Machine-learning estimates, not calculations

HfSiO4 [I41/amd], H_i-Na_i pair
functional: ML-predicted HSE06
fixed-charge binding energy for H_i(-1) + Na_i(-1) → H_i–Na_i(-2): 0.24 eV

diamond (C), 1NN complex of a single Fe interstitial with the C_i defect
functional: ML-HSE06
binding energy, neutral complex from neutral partners: 4.52 eV

bromellite (BeO), S_O-Fe_i pair
functional: ML-estimated HSE06
remark: shallow levels aren't counted
CBM-referenced depth of ε(+3/+2): 7.98 eV

monoclinic ZrO2 [P21/c], Ba on Zr's site next to Ga on Zr's site
functional: surrogate HSE06
fixed-charge binding energy for Ba_Zr(0) + Ga_Zr(0) → Ba_Zr–Ga_Zr(0): 1.72 eV